# Estimates from a network trained on simulations for known or invented materials (not simulated directly)

ML-r2SCAN gives a neutral vacant copper site in Fr<sub>2</sub>Nd<sub>4</sub>Cu<sub>4</sub>S<sub>9</sub> in C2/m (Cu-rich chemical potentials) a defect formation energy of 0.5 eV.